Machine-learning estimates, not calculations

ML-estimated r2SCAN+rVV10 gives Pt(001) on YAlO3(010) (orthorhombic perovskite structure) (remark: this method failed a lab check: a work of adhesion's change between two substrates) a work of separation of 2.4 J m⁻². ML-estimated r2SCAN+rVV10 predicts that the potassium chloride (110)/cerium (111) interface (remark: this method failed a lab check: a work of adhesion's change between two substrates) has a work of separation of 0.6 J m⁻². ML-estimated r2SCAN+rVV10 gives the barium indate (100) [Ima2]/molybdenum trioxide (100) [Pnma] interface a work of separation of 0.5 J m⁻². ML-estimated r2SCAN+rVV10 predicts that P63/mmc Ti2GaN(10-11) on P63/mmc Ti(10-11) has a work of separation of 3.8 J m⁻². ML-estimated r2SCAN+rVV10 predicts that the tantalum arsenide (103) [I41md]/Ba2ZrS4 (110) [I4/mmm] interface (remark: this method failed a lab check: work of separation) has a work of separation of 0.8 J m⁻². ML-estimated r2SCAN+rVV10 gives Fm-3m Rb2PbCl6(111) on Immm Rb2PtS2(011) a work of separation of 0.6 J m⁻². ML-estimated r2SCAN+rVV10 predicts that the ytterbium (111) [Fm-3m]/trivanadium silicide (100) [Pm-3n] interface has a work of separation of 2.4 J m⁻². ML-estimated r2SCAN+rVV10 gives Fd-3m NdMg2(111) on P63/mmc MoS2(0001) (remark: this method failed a lab check: work of separation) a work of separation of 1.3 J m⁻². ML-estimated r2SCAN+rVV10 gives the PdCu3 (100) [Pm-3m]/thallium fluoride (100) [Pbcm] interface (remark: this method failed a lab check: work of separation) a work of separation of 1.1 J m⁻². ML-estimated r2SCAN+rVV10 predicts that Im-3m Na(110) on Pnma ZrGe(010) has a work of separation of 0.9 J m⁻². ML-estimated r2SCAN+rVV10 gives the Ti5Te4 (110) [I4/m]/germanium selenide (100) [Pnma] interface (remark: this method failed a lab check: work of separation) a work of separation of 0.5 J m⁻². ML-estimated r2SCAN+rVV10 predicts that the platinum manganese (101) [P4/mmm]/molybdenum monocarbide (10-10) [P-6m2] interface has a work of separation of 3.8 J m⁻².